Learned estimates of DFT results.

With ML-DFT (r2SCAN), we obtain for a dilute Si solute in Cu (Fm-3m) a solution energy E_sol (elemental solute reference) of -0.22 eV.